Surrogate-model predictions

Calculations on Pnnm RuSb2(010) on R-3m NaRhO2(10-14) with ML-estimated r²SCAN+rVV10 yield a work of separation per unit area of 1.56 J/m².
Calculations on hexagonal TiSe(10-10) on an α-CdP2(100) substrate with ML-estimated r²SCAN+rVV10 (remark: this method failed a lab check: work of separation) yield a work of separation per unit area of 0.44 J/m².
Calculations on δ-NbN(100) on a cubic LiZn(100) substrate with ML-estimated r²SCAN+rVV10 yield a work of separation per unit area of 2.03 J/m².
With ML-estimated r²SCAN+rVV10, we obtain for cubic FeNi3(100) on a cubic PdCu3(110) substrate a work of separation per unit area of 3.29 J/m².
Calculations on the Cu(001)/HfN(110) (rock salt type) interface with ML-estimated r²SCAN+rVV10 (remark: this method has passed no lab check, and failed one on pairs that react) yield an interface separation energy of 3.02 J/m².
Calculations on chalcopyrite ZnSnSb2(101) on an orthorhombic PtO2(100) substrate with ML-estimated r²SCAN+rVV10 yield a work of separation per unit area of 2.28 J/m².
Calculations on Ca(111) on GaN(11−20) (wurtzite structure) with ML-estimated r²SCAN+rVV10 (remark: this method failed its lab check) yield an interface separation energy of 2.14 J/m².
With ML-estimated r²SCAN+rVV10, we obtain for P63/mmc Sr(10-11) on Fm-3m Ag(111) a work of separation per unit area of 1.57 J/m².